Estimated by a model fitted to DFT

1. monoclinic HfO2, Ag on Hf's site next to Mg on Hf's site: estimated HSE06 stabilization energy of the pair in Ag_Hf(-2) + Mg_Hf(-2) → Ag_Hf–Mg_Hf(-4) -0.32 eV